Surrogate-model predictions for possibly hypothetical materials (not simulated directly):

CaAl2As2O9 (P-1) was studied in ML-r2SCAN, where its hydrostatic pressure coefficient of the energy gap equals 43 meV/GPa. K2SrCdAs2 (Pmc21) was studied in ML-r2SCAN+rVV10, where its hydrostatic pressure coefficient of the energy gap equals 79 meV/GPa. Within ML-r2SCAN, Cd₂PbF₈ (I4̄2m) is found to have a hydrostatic pressure coefficient of the energy gap of 21 meV/GPa. C3H6LaBr9O (P21/c) was studied in ML-r2SCAN+rVV10, where its hydrostatic pressure coefficient of the energy gap equals -12 meV/GPa.